Machine-learning estimates, not calculations

[ML-estimated r²SCAN+rVV10] Fm-3m TaN(100) on Fm-3m Ir(110): work of separation = 4.52 J/m²
[ML-estimated r²SCAN+rVV10] NiGe(011) [Pnma]/AgCd₂GaS₄(010) [Pmn2₁] (remark: this method failed a lab check: work of separation): work of separation = 0.86 J/m²
[ML-estimated r²SCAN+rVV10] ScAl₃(111) [Pm-3m]/Ag₃Sn(100) [Pmmn]: work of separation = 2.18 J/m²
[ML-estimated r²SCAN+rVV10] PdHg(101) [P4/mmm]/AlGaN₂(010) [Pmc2₁] [wurtzite (10-10)] (remark: this method failed a lab check: work of separation): work of separation = 1.79 J/m²
[ML-estimated r²SCAN+rVV10] Na(110) [Im-3m]/GaF₃(01-12) [R-3c] (remark: this method failed a lab check: work of separation): work of separation = 1.82 J/m²
[ML-estimated r²SCAN+rVV10] Ca(111) on Zr-terminated SrZrO₃(010) (remark: this method failed a lab check: a work of adhesion's change between two substrates): work of separation = 1.2 J/m²
[ML-estimated r²SCAN+rVV10] LiPd(10-11) [P-6m2]/CoGe(001) [C2/m]: work of separation = 2.59 J/m²
[ML-estimated r²SCAN+rVV10] TbMg(100) [Pm-3m]/DyH₂(111) [Fm-3m]: work of separation = 1.5 J/m²
[ML-estimated r²SCAN+rVV10] Immm Ti3B4(001) on Pnma ZrGe(110): work of separation = 2.64 J/m²
[ML-estimated r²SCAN+rVV10] TaS₃(10-1) [P2₁/m]/YOF(0001) [R-3m] (remark: this method failed a lab check: work of separation): work of separation = 0.25 J/m²
[ML-estimated r²SCAN+rVV10] Pt₃Ge(101) [I4/mcm]/HfIr₃(110) [Pm-3m]: work of separation = 4.27 J/m²
[ML-estimated r²SCAN+rVV10] Zr(0001) [P6₃/mmc]/Na₂O(111) [Fm-3m] (remark: this method failed a lab check: work of separation): work of separation = 0.53 J/m²
[ML-estimated r²SCAN+rVV10] ThTe(111) [Pm-3m]/MoS₂(0001) [P6₃/mmc] (remark: this method failed a lab check: work of separation): work of separation = 1.65 J/m²
[ML-estimated r²SCAN+rVV10] Ta₆S(001) [C2/c]/IrO₂(100) [P4₂/mnm]: work of separation = 6.05 J/m²
[ML-estimated r²SCAN+rVV10] I4/mcm CoSn2(110) on I4/mcm Hf2Si(001): work of separation = 3.52 J/m²
[ML-estimated r²SCAN+rVV10] P63/mmc Mg(10-10) on I4/mcm Cr5B3(112): work of separation = 2.89 J/m²
[ML-estimated r²SCAN+rVV10] P-62m Pt2Ge(11-21) on Pm-3m MgPd(110): work of separation = 2.77 J/m²
[ML-estimated r²SCAN+rVV10] Nb(110) [Im-3m]/RbCl(110) [Fm-3m] (remark: this method failed a lab check: work of separation): work of separation = 0.46 J/m²
[ML-estimated r²SCAN+rVV10] MgAu(110) [Pm-3m]/HfS₂(0001) [P-3m1] (remark: this method failed a lab check: work of separation): work of separation = 0.67 J/m²
[ML-estimated r²SCAN+rVV10] Cmmm Ta5B6(010) on Immm Ti3B4(001): work of separation = 5.23 J/m²
[ML-estimated r²SCAN+rVV10] PdAs₂(111) [Pa-3]/Y₅Si₃(0001) [P6₃/mcm]: work of separation = 3.38 J/m²
[ML-estimated r²SCAN+rVV10] Ru₂Si(001) [Pnma]/C(0001) [P6₃/mmc]: work of separation = 0.51 J/m²
[ML-estimated r²SCAN+rVV10] P63/mmc Nb2AlC(0001) on R-3 MnTiO3(10-14) (remark: this method failed a lab check: work of separation): work of separation = 2.79 J/m²
[ML-estimated r²SCAN+rVV10] Cmcm LaRh(010) on Pmmn Cu3Ge(100): work of separation = 1.94 J/m²